These calculated values have been blurred a little, so none is exact

Q: What does approximate HSE06 give for a tantalum atom occupying a hafnium lattice site next to a carbon atom occupying an oxygen lattice site in monoclinic HfO₂?
A: The transition level below conduction band (+3/+2) is 3.39 eV.